* Nb4Tc6Os3C6 in R3: ML-r²SCAN Poisson ratio 0.280